# Learned estimates of DFT results for materials that may not exist

Calculations on a PbZrO₃/CaSnO₃ heterostructure grown on Ba₀.₅Ca₀.₅HfO₃(001) with an ML model of a dielectric-dependent hybrid + spin-orbit coupling (remark: this method failed a lab check) yield an electron barrier from the first layer into the second layer of -0.4 eV. With ML-r2SCAN, we obtain for the Cu_Ca–Ca_Cu double antisite in CaMg₁₄Cu (Amm2) (charge: 0) a formation energy of a pair of neighbouring anti-site defects of 0.9 eV. Calculations on bilayer MoCdTeO6 with ML-r2SCAN+rVV10 (remark: this method failed a lab check) yield a W_sep of 0.55 J/m2. With ML-r2SCAN, we obtain for a-HfSiO₄ with a largely disordered Y₃Mo metal gate (remark: a learned potential made the glass) an unrelaxed work of adhesion of 3.6 J/m2. Calculations on YZr₃N₄ (Pm3̄m) with ML-PBEsol yield a bulk modulus of 245 GPa. With ML-r2SCAN, we obtain for LiLaO₃ (Pccn) an average electron effective mass of 1.6 m_e. Calculations on Ti₃Zr₂N₄ (C2/m) with ML-r2SCAN yield a ħω_p (r²SCAN) of 3.6 eV. With ML-r2SCAN, we obtain for amorphous SiO₂/HfO₂ with a mixed-oxide dipole layer (50% Ag, 50% Sc, 10.9×10¹⁴ cations/cm²) (remark: a learned potential made the glass; this method failed a lab check; the HfO2 is largely crystalline) a Vt shift of -0.74 V. With ML-r2SCAN with HSE06's shift, we obtain for amorphous In₃₉Se₆₁ (at.%) (remark: a learned potential made the glass; this method failed a lab check) an estimated E_Tauc of 1.3 eV. With ML-r2SCAN with HSE06 band edges, we obtain for an aluminum-site vacancy (VAl) in AlGeP₃ (Pnma) (remark: further charges may be stable) an acceptor level (-/0) above Ev of 0.0 eV. With ML-r2SCAN, we obtain for the AuZn/AlGaN₂(101̄0) metal-semiconductor junction an interface energy per unit area of 1.4 J/m2. With ML-HSE06, we obtain for Li6Y9AgSn3S23 (P-1) an estimated band gap of 2.3 eV. With ML-r2SCAN, we obtain for Cs2NaYH6 (Cc) an estimated band gap of 3.4 eV. With ML-r2SCAN, we obtain for the (100) surface of CaCdGe(SeO4)F4 (I-4m2) a VBM depth below vacuum of 7.9 eV. Calculations on amorphous Ta46Si41W13 oxide with ML-r2SCAN (remark: a learned potential made the glass) yield a static relative permittivity εr of 9. Calculations on a neutral manganese-site vacancy (VMn) in RbSc₆Mn₂N₃ (I4̄2m) (Mn-rich) with ML-PBEsol yield a formation energy of 1.0 eV. Calculations on Rb3AgCr2O8 (P-3m1) with ML-r2SCAN yield a static dielectric constant ε0 of 9. Calculations on monolayer ZrSe3 on Cu(100) with ML-r2SCAN+rVV10 with HSE06 band edges (remark: this method failed a lab check) yield an electron injection barrier of 0.3 eV. Calculations on Re(0001) on 4H-type SiC(101̄0) with ML-r2SCAN+rVV10 with HSE06 band edges yield an electron injection barrier of 1.6 eV. Calculations on amorphous Fe₆₅Au₁₅P₂₀ (at.%) with ML-r2SCAN (remark: a learned potential made the glass; the modulus is about 15% above a fully relaxed glass's) yield a Young's modulus of 119 GPa. With ML-r2SCAN, we obtain for Cu₂CdGe₃S₈(100) (P2) a surface energy σ of 0.3 J/m2. With ML-r2SCAN+rVV10, we obtain for Sr₂SnS₄(010) covered by cubic PbTiO₃(100), coincidence cell 3 (remark: this method failed a lab check) an ideal work of separation of 0.9 J/m2. Calculations on Ni₃P₂Se₈ (P3̄m1) with ML-r2SCAN+rVV10 yield an average electron effective mass of 0.6 m_e. Calculations on a CaSnₓTi₁₋ₓO₃ (x = 0.5)/CaSnO₃ heterostructure grown on Ba₀.₅Pb₀.₅TiO₃(001) with an ML model of a dielectric-dependent hybrid + spin-orbit coupling (remark: this method failed a lab check) yield an electron barrier from the first layer into the second layer of -0.6 eV.